Q: What does ML-r2SCAN+rVV10 give for tetragonal tin(101)/hexagonal hafnium diboride (10-11)?
A: The contact potential difference Φ(Sn) − Φ(HfB<sub>2</sub>) is -0.1 eV.

Q: What does ML-r2SCAN+rVV10 give for GdFeO3-type SRO(010)/face-centered cubic gold(111)?
A: The contact potential difference Φ(SrRuO<sub>3</sub>) − Φ(Au) is -0.7 eV.

Task: estimate the ML-r2SCAN+rVV10 result for I41/amd YSi2(103) on P63/mmc Cr2AlC(0001).
Answer: contact potential difference Φ(YSi<sub>2</sub>) − Φ(Cr<sub>2</sub>AlC) -0.4 eV

Q: What does ML-r2SCAN+rVV10 give for Fd-3m YPt2(110) on P63/mmc Ti2AlC(0001)?
A: The contact potential difference Φ(YPt<sub>2</sub>) − Φ(Ti<sub>2</sub>AlC) is -0.2 eV.

Q: What does ML-r2SCAN+rVV10 give for rhombohedral nickel subsulfide (10-11)/α-Ti<sub>2</sub>Se(100)?
A: The contact potential difference Φ(Ni<sub>3</sub>S<sub>2</sub>) − Φ(Ti<sub>2</sub>Se) is 0.9 eV.

Q: What does ML-r2SCAN+rVV10 give for cubic lanthanum tristannide (100)/hexagonal molybdenum monocarbide (10-11), fit 2?
A: The contact potential difference Φ(LaSn<sub>3</sub>) − Φ(MoC) is -0.1 eV.

Q: What does ML-r2SCAN+rVV10 give for hexagonal BaAg<sub>5</sub>(10-10)/orthorhombic V<sub>6</sub>Si<sub>5</sub>(011)?
A: The contact potential difference Φ(BaAg<sub>5</sub>) − Φ(V<sub>6</sub>Si<sub>5</sub>) is -0.6 eV.

Q: What does ML-r2SCAN+rVV10 give for cubic MgAu(110)/rhombohedral bismuth(01-12)?
A: The contact potential difference Φ(MgAu) − Φ(Bi) is 0.2 eV.